Estimated by a model fitted to DFT

Compound, Theory, Remark, Work of separation W_sep [J/m^2]
antiperovskite Ti₃InN(100) deposited on CaCu5-type YCo₅(0001), ML-predicted r2SCAN+rVV10, -, 4.06
hexagonal LiPd(10-11) deposited on AlB2-type YSi₂(10-11), ML-predicted r2SCAN+rVV10, -, 2.18
monoclinic TaAs₂(20-1) deposited on cubic RbBr(100), ML-predicted r2SCAN+rVV10, this method failed a lab check: work of separation, 0.32
Pm-3m YPt3(100) on Cmcm InBr(010), ML-predicted r2SCAN+rVV10, this method failed a lab check: work of separation, 1.76
cubic VH₂(110) deposited on B2 TbMg(100), ML-predicted r2SCAN+rVV10, -, 2.57
Pbam Ru5Si3(110) on Pnma LaInO3(100), ML-predicted r2SCAN+rVV10, this method failed a lab check: work of separation, 2.24
cubic TaC(100) deposited on orthorhombic Ba₂PdF₆(100), ML-predicted r2SCAN+rVV10, this method failed a lab check: work of separation, 1.44
tetragonal NbAs(001) deposited on monoclinic NbAs₂(20-1), ML-predicted r2SCAN+rVV10, -, 3.91
MoSi2-type TaNi₂(110) deposited on cubic HfC(100), ML-predicted r2SCAN+rVV10, -, 3.2
tetragonal Bi₂O₂Se(101) deposited on cubic ZnS(111)A, ML-predicted r2SCAN+rVV10, -, 0.59
Pm-3n V3Si(100) on Pm-3m HoTl(100), ML-predicted r2SCAN+rVV10, -, 3.2
Al₂O₃(0001) (corundum type)–Hf(0001) interface, ML-predicted r2SCAN+rVV10, this method failed a lab check: a work of adhesion's change between two substrates, 1.85
C15 ZrW₂(111) deposited on bcc V(110), ML-predicted r2SCAN+rVV10, -, 5.72
β-KBiS₂(11-20) deposited on cubic Ge(111), ML-predicted r2SCAN+rVV10, -, 0.94
hexagonal Hf₅Al₃N(10-11) deposited on D03 Fe₃Al(110), ML-predicted r2SCAN+rVV10, -, 3.31
fluorite-type PtIn₂(110) deposited on fcc Rh(100), ML-predicted r2SCAN+rVV10, -, 3.33